Estimates, from a fitted model

For each compound: ML-estimated polycrystalline bulk modulus [GPa]; ML-estimated formation enthalpy per atom [eV per atom]; ML-estimated coefficient of thermal expansion [ppm/°C]; ML-estimated highest zone-center phonon frequency [cm⁻¹]; ML-estimated total thermal conductivity [W/(cm K)]
BeSiP2 = 100 -0.50 4.3 613 0.65
Li2CeP2O8 = 67 -2.91 10 1136 0.0335
SiSnO4 = 130 -2.50 4.7 1037 0.196
SiNi2S4 = 90 -0.63 13 533 0.0310
WGaZn3N5 = 160 -0.43 6.3 866 0.077
GeCu = 100 0.00 16 251 0.53
P13S24 [P-1] = 13 -0.30 24 626 0.0364
Ti4Bi2S11 = 45 -1.09 15 398 0.0155
Ru3W = 310 -0.07 7.0 233 0.329
PbLa = 52 -0.74 14 113 0.116
LiFe4Sb12 = 90 -0.12 14 287 0.0174
Mg2.97Ho0.03P2 = 61 -0.83 12 371 0.0462
FeEuGe3 = 73 -0.46 15 274 0.087
YCr3B4O12 = 190 -2.75 6.0 1315 0.076
CoH2.88Cl0.12 = 66 0.01 20 2074 0.073
NaH2 = 17 -0.20 50 1291 0.0500
YCo2NO2 = 160 -1.71 11 721 0.0455
AuSe2 = 37 -0.05 15 223 0.0250
Mg0.42Fe0.58O = 150 -2.16 11 527 0.062
Sc0.47Ru0.3F3.53 = 14 -2.74 23 793 0.0180
Zn2Y2O5 = 140 -2.97 8 654 0.063
KSb6Au2O5 = 39 -0.88 18 551 0.0121
FeGeO6Cs6 = 30 -1.71 25 682 0.0069
GaN2 = 230 -0.08 6.3 1067 0.348